Machine-learning estimates, not calculations

compound	method	remark	work of separation per unit area [J/m²]
tetragonal BaO2 (001) with a C15 HfMo2 (100) overlayer	surrogate r²SCAN+rVV10	this method failed a lab check: work of separation	5.18
monoclinic BiSe2 (10-1) with a zinc-blende BeTe (111)B overlayer	surrogate r²SCAN+rVV10	-	0.73
orthorhombic CaZrO3 (001) with a Cu3Au-type PaIr3 (110) overlayer	surrogate r²SCAN+rVV10	this method failed a lab check: work of separation	2.4
tetragonal TiAl (101) with an orthorhombic CrB (010) overlayer	surrogate r²SCAN+rVV10	-	4.8
trigonal PtS2 (0001) with a cubic Rb2PtCl6 (111) overlayer	surrogate r²SCAN+rVV10	-	0.28
fluorite CaF2 (111) with a ferroelectric orthorhombic ZrO2 (110) overlayer	surrogate r²SCAN+rVV10	-	1.1
hexagonal Ta2AlC (0001) with a cubic Nb3Sn (100) overlayer	surrogate r²SCAN+rVV10	-	4.47
tetragonal CuAu (001) with a rhombohedral HgIn (11-20) overlayer	surrogate r²SCAN+rVV10	-	2.29
orthorhombic Ge2ON2 (100) with a β′-TaRu (111) overlayer	surrogate r²SCAN+rVV10	this method failed a lab check: work of separation	3.64
AlB2-type YbSi2 (10-11) with a bcc W (100) overlayer	surrogate r²SCAN+rVV10	-	3.89
tetragonal RbN3 (001) with a cubic ScNiBi (110) overlayer	surrogate r²SCAN+rVV10	-	0.99
Pm-3m BaMoO3(110) on R-3m RbErS2(10-14)	surrogate r²SCAN+rVV10	this method failed a lab check: work of separation	0.89
orthorhombic LaRh (010) with a cubic Ir3Ge7 (100) overlayer	surrogate r²SCAN+rVV10	-	2.31
hexagonal Pt2B (0001) with a B2 YAg (110) overlayer	surrogate r²SCAN+rVV10	-	3.76
Fm-3m Ag(100) on F-43m AlP(110)	surrogate r²SCAN+rVV10	this method failed a lab check: work of separation	1.21
Cu3Au-type PaIr3 (110) with an antiperovskite Ti3AlN (110) overlayer	surrogate r²SCAN+rVV10	-	7